Estimated by a model fitted to DFT

{"compound": "Mg(0001) (P6_3/mmc)/Cu2ZnGeS4(103) (I-42m) interface", "method": "surrogate r²SCAN+rVV10", "remark": "this method failed a lab check: work of separation", "work of separation [J/m2]": 1.2}
{"compound": "I4/mmm Gd2BiO2(001) on P6/mmm ThNi2(10-11)", "method": "surrogate r²SCAN+rVV10", "work of separation [J/m2]": 2.4}
{"compound": "NbC(100) (Fm-3m)/Ru(10-10) (P6_3/mmc) interface", "method": "surrogate r²SCAN+rVV10", "work of separation [J/m2]": 3.5}
{"compound": "P42/mnm IrO2(101) on I4/mcm TlInTe2(110)", "method": "surrogate r²SCAN+rVV10", "remark": "this method failed a lab check: work of separation", "work of separation [J/m2]": 1.3}
{"compound": "R-3m UO2F2(0001) on C2/m As2Te3(001)", "method": "surrogate r²SCAN+rVV10", "work of separation [J/m2]": 0.3}
{"compound": "Nb3B2(100) (P4/mbm)/Mo3B2(100) (P4/mbm) interface", "method": "surrogate r²SCAN+rVV10", "work of separation [J/m2]": 7.9}
{"compound": "SiTe2(01-11) (P-3m1)/In(001) (I4/mmm) interface", "method": "surrogate r²SCAN+rVV10", "work of separation [J/m2]": 0.6}
{"compound": "MgCu2(100) (Fd-3m)/ScPO4(110) (I4_1/amd) interface", "method": "surrogate r²SCAN+rVV10", "remark": "this method failed a lab check: work of separation", "work of separation [J/m2]": 0.8}
{"compound": "Zr3AlN(001) (Cmcm)/NiSi2(111) (Fm-3m) interface", "method": "surrogate r²SCAN+rVV10", "work of separation [J/m2]": 2.9}
{"compound": "Sr(001) deposited on delafossite-type PtCoO2(11−20)", "method": "surrogate r²SCAN+rVV10", "remark": "this method has passed no lab check, and failed one on pairs that react", "work of separation [J/m2]": 2.6}
{"compound": "InSe(0001) (P6_3/mmc)/MgO(100) (Fm-3m) interface", "method": "surrogate r²SCAN+rVV10", "work of separation [J/m2]": 0.3}
{"compound": "IrO2(100) (P4_2/mnm)/Ir(110) (Fm-3m) interface", "method": "surrogate r²SCAN+rVV10", "work of separation [J/m2]": 3.3}